Estimated by a model fitted to DFT

Calculations on P4/mbm Nb3B2(100) on Fm-3m Co2FeAl(100) with estimated r2SCAN+rVV10 yield a separation work of 4.91 J m-2.

With estimated r2SCAN+rVV10, we obtain for P-3m1 Ti2O(10-10) on Fm-3m Ag(111) a separation work of 3.22 J m-2.

With estimated r2SCAN+rVV10, we obtain for P312 SrGeTeO$_6$(0001)/Fd$\bar{3}$m silicon(111) a separation work of 0.47 J m-2.

Calculations on Fd$\bar{3}$m MgRh$_2$O$_4$(100)/P4/nmm praseodymium oxybromide (001) with estimated r2SCAN+rVV10 yield a separation work of 1.39 J m-2.

Calculations on Cmcm zirconium disilicide (021)/P4/mmm manganese aluminum (001) with estimated r2SCAN+rVV10 yield a separation work of 3.18 J m-2.

Calculations on P4/mmm SrNb$_4$O$_6$(001)/Pm$\bar{3}$n Mo$_3$Ga(110) with estimated r2SCAN+rVV10 yield a separation work of 2.29 J m-2.

Calculations on Pnma Ca$_3$SiO(110)/P$\bar{3}$m1 tin diselenide (0001) with estimated r2SCAN+rVV10 yield a separation work of 1.35 J m-2.

Calculations on F$\bar{4}$3m beryllium sulfide (110)/Fm$\bar{3}$m lead selenide (110) with estimated r2SCAN+rVV10 yield a separation work of 0.34 J m-2.